Estimates for ideal, clean interfaces

- CrSi$_{2}$(10-10) covered by K(110): surrogate r²SCAN+rVV10 (remark: this method failed a lab check: work of separation) work of separation per unit area 1.04 J/m^2
- I4/m Ti4O5(100) on I41md NbP(101): surrogate r²SCAN+rVV10 work of separation per unit area 2.58 J/m^2
- P-3m1 Zr5Te6(11-20) on Pm-3m LaPb3(100): surrogate r²SCAN+rVV10 work of separation per unit area 1.56 J/m^2
- hexagonal Co(10-10) covered by Pt(110): surrogate r²SCAN+rVV10 work of separation per unit area 4.92 J/m^2